Predictions of a model fitted to DFT for possibly hypothetical materials (not first-principles results)

Within ML-r²SCAN, the a-ZrO2–Mo3V interface (remark: a learned potential made the glass; this method failed a lab check) is found to have an effective metal work function of 4.0 eV.